Estimated by a model fitted to DFT

Crystal, Functional, Remark, Result
CoB(001) [Pnma]/MnTiO3(0001) [R-3] interface, surrogate r2SCAN+rVV10, this method failed a lab check: work of separation, work per unit area to separate the interface into two free surfaces 1.7 J m-2
Pnma PtGe(001) on P63mc MoN(10-11), surrogate r2SCAN+rVV10, -, work per unit area to separate the interface into two free surfaces 2.7 J m-2
Pt3Ge2(100) [Pnma]/KI(110) [Fm-3m] interface, surrogate r2SCAN+rVV10, this method failed a lab check: work of separation, work per unit area to separate the interface into two free surfaces 0.7 J m-2
Au(111) [Fm-3m]/Hf2Ge(112) [I4/mcm] interface, surrogate r2SCAN+rVV10, -, work per unit area to separate the interface into two free surfaces 3.6 J m-2
interface between Sr(111) and RuO2(100) (rutile structure), surrogate r2SCAN+rVV10, "this method has passed no lab check, and failed one on pairs that react", reversible work per unit area to separate the interface into two free surfaces 3.2 J m-2
ZrTe2(0001) [P-3m1]/K2PtS2(011) [Immm] interface, surrogate r2SCAN+rVV10, this method failed a lab check: work of separation, work per unit area to separate the interface into two free surfaces 0.4 J m-2
TbMg(110) [Pm-3m]/Ti2AlC(0001) [P6_3/mmc] interface, surrogate r2SCAN+rVV10, -, work per unit area to separate the interface into two free surfaces 2.7 J m-2
Ti2AlC(0001) [P6_3/mmc]/SrTiO3(100) [Pm-3m] interface, surrogate r2SCAN+rVV10, this method failed a lab check: work of separation, work per unit area to separate the interface into two free surfaces 3.2 J m-2